Estimated by a model fitted to DFT

estimated r2SCAN+rVV10 run on cubic ScNiSb(100) with a cubic ScPt3(100) overlayer (remark: this method failed a lab check: work of separation) finished: W_sep = 3.37 J m⁻²
estimated r2SCAN+rVV10 run on C2/m PaOBr3(10-1) on P21/c NdS2(100) finished: W_sep = 0.5 J m⁻²
estimated r2SCAN+rVV10 run on Pm-3m YPt3(110) on I-4 ZnGa2Te4(100) (remark: this method failed a lab check: work of separation) finished: W_sep = 2.11 J m⁻²
estimated r2SCAN+rVV10 run on hexagonal TaSi2(0001) with a cubic HfRu(111) overlayer finished: W_sep = 5.06 J m⁻²
estimated r2SCAN+rVV10 run on Pmmn TaNi3(010) on Pnma Ca2Sn(100) (remark: this method failed a lab check: work of separation) finished: W_sep = 2.43 J m⁻²
estimated r2SCAN+rVV10 run on cubic CrN(100) with a cubic Li2S(110) overlayer finished: W_sep = 1.01 J m⁻²
estimated r2SCAN+rVV10 run on Pm-3m LuMg(100) on I4/mcm Fe2B(001) finished: W_sep = 4.56 J m⁻²
estimated r2SCAN+rVV10 run on P6/mmm FeSn(20-21) on Pnma Ca2Sn(001) (remark: this method failed a lab check: work of separation) finished: W_sep = 1.42 J m⁻²